Estimates only: a machine-learned model predicted what each named method would give, and no value below is a calculation or measurement. Some random noise has been added.

For a system consisting of a chlorine interstitial defect paired with a fluorine interstitial defect in h-boron nitride, the estimated HSE06 binding energy Eb for neutral pair from neutral constituents (positive if bound) is 1.7 eV.
For a complex of Ag substituting for Si and a Fe interstitial in zinc-blende SiC, the E_b (neutral defects, isolated defects minus complex) at the estimated HSE06 level of theory is 2.78 eV.
Applied to Te incorporated on the O sublattice neighboring Fe incorporated on the Ti sublattice in rutile TiO$_2$, estimated HSE06 gives the binding energy (positive if they attract) (between neutral defects) as 2.0 eV.
The value we adopt for the estimated HSE06 binding energy (positive if they attract) (between neutral defects) of a F–F defect pair (F_i–F_O) in wurtzite beryllium oxide is 6.76 eV.
For the sulfur–silicon complex (S_O–Si_O) in rutile O₂Ti, the estimated HSE06 complex binding energy (positive if bound) for neutral pair from neutral constituents is -0.7 eV.
What does estimated HSE06 give for the binding energy (positive if they attract) (between neutral defects) of a defect pair of substitutional F on the N site and the Ru interstitial (F_N–Ru_i) in h-boron nitride? about 4.1 eV.
Property: binding energy Eb for neutral defects (isolated defects minus complex); system: a nearest-neighbor Ag_Si–H_i pair in alpha-quartz silicon(IV) oxide; estimated HSE06 value: 5.3 eV.
According to estimated HSE06, the binding energy (positive if they attract) (between neutral defects) for the Be_Sr-Nᵢ associate in tetragonal strontium titanium trioxide equals 0.98 eV.
Result for a substitutional Te impurity at the F site neighboring a Zn interstitial (Te(F)–Zn(i)) in fluorite calcium difluoride, estimated HSE06 level, pairing energy for neutral pair from neutral constituents (positive = bound): 5.5 eV.
Question: For a vacancy of O next to interstitial Mo in monoclinic HfO2 (P21/c), what is the binding energy (positive if they attract) (between neutral defects) in estimated HSE06? Answer: 1.6 eV.
In the estimated HSE06 description of a nearest-neighbor Ni_Ti–Oᵢ pair in tetragonal SrTiO₃ (I4/mcm, No. 140), the E_bind (energy released on pairing) for neutral defects is about 0.4 eV.
Evaluating the association energy (positive if bound) for neutral pair from neutral constituents for Bi on Ge's site next to interstitial Sc in alpha-quartz GeO2 (P3121) with estimated HSE06 gives 3.8 eV.
At the estimated HSE06 level, the binding energy Eb (> 0 is attractive) for neutral defects for antimony replacing nitrogen adjacent to antimony replacing nitrogen in AlN (aluminum nitride) is about 1.5 eV.
We report the estimated HSE06 E_b (isolated defects minus complex) for neutral defects for a Br dopant on an O site adjacent to interstitial F in rutile tin dioxide (P4₂/mnm) as 1.89 eV.
Density functional theory with estimated HSE06 puts the binding energy (positive if they attract) (between neutral defects) for a nearest-neighbor Au_i–Br_O pair in InGaZnO4 (P2/m, No. 10, compositionally ordered alloy) at about 0.5 eV.
We consider the (Au_Si–Pd_i) defect complex in 4H-SiC, for which the estimated HSE06 E_b (positive if bound) for neutral defects is about 3.56 eV.
